Surrogate-model predictions

Crystal  Functional  Remark  Work of separation [J/m2]
YMg(100) on an AlGa3N4(010) [wurtzite (11-20)] substrate  ML-r2SCAN+rVV10  this method failed a lab check: work of separation  3.41
Pm-3m LaPb3(100) on I-42d ZnSiAs2(100)  ML-r2SCAN+rVV10  this method failed a lab check: work of separation  1.03
Ta2C(01-11) on a Pd2Si(11-21) substrate  ML-r2SCAN+rVV10  -  3.48
AuZn(111) on a HfB2(10-11) substrate  ML-r2SCAN+rVV10  -  2.59
Cu(001) coating on SrHfO3(001)  ML-r2SCAN+rVV10  this method failed a lab check: a work of adhesion's change between two substrates  1.25
SiTe2(0001) on a Hf3AlN(001) substrate  ML-r2SCAN+rVV10  -  2.3
Ir(111) coating on Ti-terminated Ti2AlC(0001)  ML-r2SCAN+rVV10  this method has passed no lab check, and failed one on pairs that react  6.23
P63/mmc Ru(0001) on F-43m BAs(111)B  ML-r2SCAN+rVV10  this method failed a lab check: work of separation  3.27